Estimates for ideal, clean interfaces

| compound | method | remark | result |
|---|---|---|---|
| MnPt(001) (P4/mmm)/Ti₂C(100) (Fd3̄m) stack | ML-predicted r²SCAN+rVV10 | - | ideal work of separation (W_sep) 3.32 J m-2 |
| I4/mcm W5Si3(110) on I4/mcm V5Si3(101) | ML-predicted r²SCAN+rVV10 | - | ideal work of separation (W_sep) 4.73 J m-2 |
| Re(0001) (P6₃/mmc)/ThIr₅(0001) (P6/mmm) stack | ML-predicted r²SCAN+rVV10 | - | ideal work of separation (W_sep) 5.93 J m-2 |
| TaN(100) (Fm3̄m)/Pd₃S(110) (Cmcm) stack | ML-predicted r²SCAN+rVV10 | - | ideal work of separation (W_sep) 2.53 J m-2 |
| SrWO₄(112) (I4₁/a)/SiO₂(100) (I4̄2d) stack | ML-predicted r²SCAN+rVV10 | - | ideal work of separation (W_sep) 1.77 J m-2 |
| Ir(111) on Mg-ended MgB2(0001) (aluminium diboride structure) | ML-predicted r²SCAN+rVV10 | this method has passed no lab check, and failed one on pairs that react | separation work 3.88 J m-2 |
| P213 RhSi(110) on I4/mmm NbGa3(101) | ML-predicted r²SCAN+rVV10 | - | ideal work of separation (W_sep) 2.92 J m-2 |
| Fd-3m Bi2Ru2O7(100) on R-3c IrF3(10-14) | ML-predicted r²SCAN+rVV10 | this method failed a lab check: work of separation | ideal work of separation (W_sep) 2.12 J m-2 |